ML-HSE06 + spin-orbit coupling gives the AlAs/In$_{x}$Al$_{1-x}$As (x = 0.0625) heterojunction grown on GaP(001) (remark: this method failed a lab check) a VBO (AlAs − In$_{0.0625}$Al$_{0.9375}$As) of -0.1 eV.